Within ML-r2SCAN meta-GGA, YZr2Ru3 (P4/mmm) is found to have a K0 of 164 GPa.
Within ML-r2SCAN meta-GGA, the (001) surface of CaRh2Sn2 (P4/nmm) is found to have a workfunction of 3.23 eV.